Predictions of a model fitted to DFT for materials that may not exist:

Task: estimate the ML-DFT (r2SCAN) result for Ba2Pd6InP [P-1].
Answer: ε_1 at 633 nm 2.7